Wherever a method is named below, the value is a machine-learned estimate of what it would give, not a calculation or measurement. Some random noise has been added.

Estimated pairing energy (isolated defects minus complex) for neutral defects for a nearest-neighbor C_Ge–W_Ge pair in zinc-blende SiGe (F-43m, modeled as an ordered alloy) (ML-predicted HSE06): about -0.1 eV.
Method: ML-predicted r²SCAN+rVV10; property: relaxed work of separation (impurity left on the energetically preferred surface); structure: a layer of Mo(110) on a substrate of Na2O(111) (antifluorite type) with Mg impurities at 6.7e14 cm⁻² sandwiched between them (remark: this method failed a lab check: a work of adhesion's change between two substrates); value: 1.80 J/m^2.
In this work, the binding energy (positive if they attract) (between neutral defects) for a substitutional Cr impurity at the Ti site complexed with a substitutional N impurity at the O site (CrTi–NO) in rutile O₂Ti at the ML-predicted HSE06 level is 1.9 eV.
In the ML-predicted r²SCAN description of interstitial S at the junction of Er3Si5 (AlB2 type with ordered vacancies) and Si(110) (remark: an idealized interface), the best-site segregation energy is about -6.0 eV.
The ML-predicted r²SCAN value of the interface segregation energy for P substituting for Si placed at the Sr-on-SiGe(100) interface (remark: an idealized interface) is -1.8 eV.
Method: ML-predicted r²SCAN; property: interface segregation energy (lowest-energy interface site minus semiconductor bulk site); structure: S at a site normally held by Si at the interface of Si(100) with an overlayer of Au2Ga (relaxed from COD 1510410) (remark: an idealized interface); value: -1.9 eV.
Property: relaxed work of separation; system: the In(101)/N-terminated TaN(0001) (tungsten carbide structure) stack with Al at a coverage of 1 ML between the layers (remark: this method has passed no lab check, and failed one on pairs that react); ML-predicted r²SCAN+rVV10 value: 2.1 J/m^2.
We consider the Sn$_{Mg}$-P$_{Mg}$ complex in MgO, for which the ML-predicted HSE06 pair binding energy (positive means attraction) for neutral pair from neutral constituents is 2.3 eV.
